Crystal & Symmetry & Functional & Remark & Estimated VBM–CBM gap [eV] \\
\hline
SrTi₃O₇ & Pnma & ML-HSE06 hybrid DFT & - & 4.82 \\
RbGeNbS₅ & P1̄ & ML-HSE06 hybrid DFT & - & 1.47 \\
NiZrTeO₆ & P3̄1c & ML-G0W0 with spin-orbit coupling & - & 4.41 \\
BaYPdSe₃ & Cmcm & ML-HSE06 hybrid DFT & - & 0.00 \\
Cr₈RuS₈ & Fm3̄m & ML-HSE06 hybrid DFT & - & 0.00 \\
RuNb₂O₆ & P321 & ML-DD-r²SCANH with spin-orbit coupling & - & 1.63 \\
C₃H₁₆N₂O₈P₂ & C2/c & ML-HSE06 hybrid DFT & - & 7.53 \\
Ba₃VNb₂O₉ & P3̄m1 & ML-HSE06 hybrid DFT & - & 1.17 \\
Ag₂MgTiSe₄ & I4̄ & ML-DD-r²SCANH with spin-orbit coupling & - & 2.16 \\
K5NbO5 & Pbcm & ML-HSE06 hybrid DFT & - & 3.93 \\
Sr₂As₃ & Pnna & ML-HSE06 hybrid DFT & - & 0.00 \\
C₁₃H₂₀O₄ & C2 & ML-HSE06 hybrid DFT & - & 5.76 \\
Sr₆SiPd₂O₁₂ & R3̄ & ML-HSE06 hybrid DFT & - & 3.02 \\
CsPbTe & C2221 & ML-HSE06 hybrid DFT & - & 0.92 \\
KSr2OsTc2O9 & I4/mmm & ML-HSE06 hybrid DFT & - & 1.06 \\
Na₃Bi₃US₈ & R3̄m & an ML model of an optimally tuned hybrid with spin-orbit coupling & - & 2.20 \\
SrLiSnTe3C & P21/c & ML-DD-r²SCANH with spin-orbit coupling & - & 1.30 \\
Mg5PaN5 & C2/m & ML-HSE06 hybrid DFT & - & 1.75 \\
HfMnP₃S₉ & P6₃/m & ML-HSEsol & - & 1.97 \\
TmMgAgSb2 & P3m1 & ML-HSE06 hybrid DFT & 4f levels left out & 0.45 \\
Y₆TiSe₈ & Fm3̄m & ML-HSE06 hybrid DFT & - & 0.00 \\
KReO2F4 & P-421m & ML-HSE06 hybrid DFT & - & 5.11 \\
Pb(BF₄)Br & C2/m & ML-HSE06 hybrid DFT & - & 4.65 \\
Sc3In5O12 & Ia-3d & ML-HSE06 hybrid DFT & - & 3.46 \\